Properties predicted by machine learning for materials that may not exist (not simulated directly)

ML-r²SCAN gives the interface between ScCu₂Ga and c-BN(110) an interfacial energy σ of 2.84 J/m².